These calculated values have been blurred a little, so none is exact

wurtzite aluminium nitride, Si(Al)-V(N) associate by approximate DFT-HSE06 => binding energy (isolated defects minus complex) for Si(Al)^+ + V(N)^2- ⇌ (Si(Al)–V(N))^- 1.86 eV
θ-Al2O3 (C2/m), vacancy of O next to a vacancy of O by approximate DFT-HSE06 => binding energy (isolated defects minus complex) for neutral pair from neutral constituents 0.76 eV
bixbyite indium sesquioxide (Ia-3, no. 206), Mg(In)-Sn(In) associate by approximate DFT-HSE06 => binding energy (isolated defects minus complex) for neutral pair from neutral constituents 2.58 eV
β-Ga2O3 (C2/m), Zr on Ga's site next to a vacancy of Ga by approximate DFT-HSE06 (remark: the host may rearrange around Zr_Ga–v_Ga(+1); Zr_Ga–v_Ga can rearrange into a lower defect) => ε(0/+) − E_v 1.32 eV
4H-carborundum (P6_3mc, no. 186), Ti(Si)-N(i) associate by approximate DFT-HSE06 (remark: Ti_Si–N_i can rearrange into a lower defect) => ε(-/0) − E_v 1.75 eV
bulk 2H-tungsten(IV) sulfide (P6_3/mmc, no. 194), P interstitial migration, singly negative by approximate DFT-HSE06 => migration energy barrier E_m parallel to the (0 0 1) plane 1.86 eV
argutite (germanium oxide), Ga(Ge)-Sb(Ge) associate by approximate DFT-HSE06 => binding energy (isolated defects minus complex) for E_F at the CBM 0.43 eV
La2O3 (P-3m1), S migration by the vacancy mechanism, hexagonal, on O's site, paired with a vacancy of O, charge +2 by approximate DFT-HSE06 => migration energy barrier E_m parallel to the (0 0 1) plane 1.59 eV
monoclinic HfO2 (P21/c), La on Hf's site next to Nb on Hf's site by approximate DFT-HSE06 (remark: the host may rearrange around La_Hf(+1)) => binding energy (isolated defects minus complex) for La(Hf)^+ + Nb(Hf)^+ ⇌ (La(Hf)–Nb(Hf))^2+ -0.04 eV
monoclinic zirconium oxide (P2_1/c, no. 14), Nb(Zr)-Sc(Zr) associate by approximate DFT-HSE06 => ε(2-/-) − E_v 4.68 eV
monoclinic ordered Hf0.5Zr0.5O2 (Pc, no. 7), La(Zr)-N(O) associate, an ordered alloy by approximate DFT-HSE06 (remark: the host may rearrange around La_Zr–N_O(+6); La_Zr–N_O(+6) may not be converged; La_Zr–N_O(+4) has rearranged away from the named sites; La_Zr–N_O(+4) may not be converged) => ε(4+/6+) − E_v 0.63 eV
rutile tin(IV) oxide (P4_2/mnm, no. 136), Ga(Sn)-Sb(Sn) associate by approximate DFT-HSE06 => binding energy (isolated defects minus complex) for Ga(Sn)^- + Sb(Sn)^+ ⇌ (Ga(Sn)–Sb(Sn))^0 0.65 eV
anatase TiO2 (I41/amd), Al on Ti's site next to interstitial H by approximate DFT-HSE06 => binding energy (isolated defects minus complex) for Al(Ti)^0 + H(i)^+ ⇌ (Al(Ti)–H(i))^+ 0.29 eV
wurtzite gallium mononitride (P6_3mc, no. 186), Sn interstitial migration, net charge +4 by approximate DFT-r2SCAN (remark: In r2SCAN a form with the displaced host atom further from the guest, or the host further rearranged, lies up to 0.5 eV below the lowest compact form) => migration energy barrier E_m parallel to the (0 0 1) plane 2.36 eV
wurtzite zinc monoxide (P6_3mc, no. 186), Ga interstitial migration, triply positive by approximate DFT-r2SCAN (remark: In r2SCAN a form with the displaced host atom further from the guest, or the host further rearranged, lies up to 0.3 eV below the lowest compact form) => migration energy barrier E_m parallel to the (0 0 1) plane 1.33 eV
Si2N2O (Cmc21), O on N's site by approximate DFT-HSE06 => E_c − ε(-/+) 2.42 eV